Approximate values from a learned model for possibly hypothetical materials:

ML-r2SCAN+rVV10 with HSE06 band edges run on CuPd(110) on a rock salt-type SrO(110) substrate finished: electron barrier = 2.20 eV
ML-r2SCAN+rVV10 with HSE06 band edges run on Tl(0001) on YF3(001) (β-YF3 structure) finished: electron barrier = 3.84 eV
ML-r2SCAN+rVV10 with HSE06 band edges run on TiN(001) on a shcherbinaite-type V2O5(001) substrate finished: electron barrier = 0.44 eV
ML-r2SCAN+rVV10 with HSE06 band edges run on Au(001) on an antifluorite-type Li2O(111) substrate finished: electron barrier = 5.16 eV
ML-r2SCAN+rVV10 with HSE06 band edges run on Al(111) on a wurtzite-type ZnO(10−10) substrate finished: electron barrier = -0.37 eV
ML-r2SCAN+rVV10 with HSE06 band edges run on Nb(110) on SrF2(111) (fluorite structure) finished: electron barrier = 2.46 eV
ML-r2SCAN+rVV10 with HSE06 band edges run on Ru(0001) on a bixbyite-type Y2O3(110) substrate finished: electron barrier = 2.41 eV
ML-r2SCAN+rVV10 with HSE06 band edges run on CuAu(101) on an orthorhombic perovskite-type NaTaO3(001) substrate finished: electron barrier = 0.45 eV
ML-r2SCAN+rVV10 with HSE06 band edges run on Nb(110) on Ta3N5(011) (pseudobrookite structure) finished: electron barrier = 0.17 eV
ML-r2SCAN+rVV10 with HSE06 band edges run on Au(001) on MgF2(101) (rutile structure) finished: electron barrier = 3.82 eV
ML-r2SCAN+rVV10 with HSE06 band edges run on La(001) on an orthorhombic perovskite-type LaInO3(100) substrate finished: electron barrier = 0.54 eV
ML-r2SCAN+rVV10 with HSE06 band edges run on Pt(111) on ZnO(11−20) (wurtzite structure) finished: electron barrier = 0.63 eV